Rough figures, taken from calculations and perturbed at random.

Checked the approximate hybrid DFT (HSE06) metastable E(0/-1) - E_VBM for a pair made of a substitutional sulfur impurity at the phosphorus site and a substitutional nitrogen impurity at the phosphorus site in zinc-blende GaP (remark: the host may rearrange around N_P–S_P(-1)) and got about 1.67 eV.
The metastable E(+2/+1) - E_VBM that approximate DFT (r2SCAN) assigns to a pair made of a vacancy on the oxygen sublattice and a substitutional tin impurity at the indium site in InGaZnO4 (P2/m, #10, an ordered alloy) is about 1.3 eV.
Evaluating the metastable E(0/-1) - E_VBM for a pair made of a substitutional yttrium impurity at the zirconium site and a substitutional lanthanum impurity at the hafnium site in ordered Hf0.5Zr0.5O2 (Pc, #7, an ordered alloy) with approximate DFT (r2SCAN) gives 0.27 eV.
When a vacancy on the indium sublattice in InGaZnO4 (P2/m, #10, an ordered alloy) is treated with approximate PBE0, the metastable E(-1/-2) - E_VBM is 1.83 eV.
In approximate hybrid DFT (HSE06), the metastable E(0/-1) - E_VBM associated with La on Hf's site next to interstitial Cu in monoclinic HfO2 (P21/c) is about 5.48 eV.
For a system consisting of a pair made of a substitutional nitrogen impurity at the oxygen site and a substitutional aluminum impurity at the gallium site in InGaZnO4 (P2/m, #10, an ordered alloy), the approximate hybrid DFT (HSE06) metastable E(+2/+1) - E_VBM is about 1.8 eV.
With exchange and correlation described by approximate hybrid DFT (HSE06), the metastable E(+1/0) - E_VBM for a pair made of a substitutional phosphorus impurity at the carbon site and a substitutional arsenic impurity at the silicon site in 4H-SiC (remark: As_Si–P_C(0) can rearrange into a lower defect) is about 2.45 eV.
The approximate hybrid DFT (HSE06) number for the metastable E(+2/+1) - E_VBM of a pair made of a vacancy on the silicon sublattice and a substitutional sulfur impurity at the oxygen site in quartz (SiO2) (P3221, #154) is about 4.5 eV.
The value we adopt for the approximate hybrid DFT (HSE06) metastable E(+1/0) - E_VBM of a pair made of a substitutional hafnium impurity at the aluminum site and a substitutional hafnium impurity at the aluminum site in rhombohedral perovskite LaAlO3 (remark: the host may rearrange around Hf_Al–Hf_Al(0)) is about 4.8 eV.
System: a pair made of an oxygen self-interstitial and an oxygen self-interstitial in InGaZnO4 (P2/m, #10, an ordered alloy); functional: approximate DFT (r2SCAN); metastable E(0/-1) - E_VBM: about 1.2 eV.
We consider a pair made of a vacancy on the cadmium sublattice and a substitutional bromine impurity at the tellurium site in zinc-blende CdTe, for which the approximate DFT (r2SCAN) metastable E(0/-1) - E_VBM is -0.28 eV.
Entry for a pair made of hydrogen in an interstitial position and a substitutional carbon impurity at the silicon site in β-Si3N4: approximate DFT (r2SCAN) metastable E(+1/0) - E_VBM = about 2.33 eV.
Estimated metastable E(+7/+6) - E_VBM for a pair made of lithium in an interstitial position and a substitutional carbon impurity at the oxygen site in monoclinic HfO2 (P21/c, #14) (remark: the host may rearrange around C_O–Li_i(+7); C_O–Li_i(+7) may not be converged) (approximate hybrid DFT (HSE06)): 2.61 eV.
Modelling hydrogen in an interstitial position in quartz-type GeO2 (remark: the host may rearrange around H_i(-1)) with approximate hybrid DFT (HSE06), one finds that the metastable E(0/-1) - E_VBM is about 4.5 eV.
System: C on O's site next to Mg on Hf's site in monoclinic HfO2 (P21/c); functional: approximate PBE0; metastable E(-3/-4) - E_VBM: 5.0 eV.
The metastable E(+4/+3) - E_VBM obtained with approximate DFT (r2SCAN) for a pair made of a vacancy on the oxygen sublattice and a substitutional carbon impurity at the oxygen site in monoclinic HfO2 is 1.07 eV.
The approximate hybrid DFT (HSE06) number for the metastable E(+8/+7) - E_VBM of a pair made of a substitutional nitrogen impurity at the oxygen site and a substitutional nitrogen impurity at the oxygen site in hexagonal La2O3 (remark: the host may rearrange around N_O–N_O(+8); N_O–N_O(+8) may not be converged; a level of N_O–N_O may be missing) is 1.6 eV.
We report the approximate hybrid DFT (HSE06) metastable E(+6/+5) - E_VBM for a pair made of a substitutional tin impurity at the hafnium site and a substitutional carbon impurity at the oxygen site in baddeleyite-type HfO2 (remark: the host may rearrange around C_O–Sn_Hf(+6); C_O–Sn_Hf(+6) may not be converged) as about 1.84 eV.
